ML-DFT (r2SCAN) gives Ni with Hg in solid solution (450 K) a grain boundary segregation free energy of -0.8 eV.

ML-DFT (r2SCAN) gives Ta₂Nb₃Mo₂ in C2/m a formation energy of -0.1 eV per atom.